Learned estimates of DFT results for materials that may not exist (not calculations).

Crystal  Functional  Remark  Predicted optical gap E_opt from Tauc extrapolation [eV]
melt-quenched amorphous SiO2–Al2O3–BaO–B2O3 (50.3 mol% SiO2, 21.3 mol% Al2O3, 20.6 mol% BaO, 7.7 mol% B2O3)  ML-r2SCAN with HSE06's shift  a learned potential made the glass; this method failed a lab check  6.46
melt-quenched amorphous In36As4Te60 (at.%)  ML-r2SCAN with HSE06's shift  a learned potential made the glass; this method failed a lab check  0.85
melt-quenched amorphous Ag25Ge42Sb7Te26 (at.%)  ML-r2SCAN with HSE06's shift  a learned potential made the glass; this method failed a lab check  0.27
amorphous P5Zn95  ML-r2SCAN with HSE06's shift  a learned potential made the glass; this method failed a lab check  1.78
melt-quenched amorphous Hf0.56Si0.44O1.31N0.46  ML-r2SCAN with HSE06's shift  a learned potential made the glass; this method failed a lab check  4.26
melt-quenched amorphous Hf0.95Sc0.05O1.22N0.5  ML-r2SCAN with HSE06's shift  a learned potential made the glass; this method failed a lab check  3.66
melt-quenched amorphous Bi32Ge37Se31 (at.%)  ML-r2SCAN with HSE06's shift  a learned potential made the glass; this method failed a lab check  0.51
amorphous Si72Ta19La9 oxynitride with 22% N  ML-r2SCAN with HSE06's shift  a learned potential made the glass; this method failed a lab check  4.25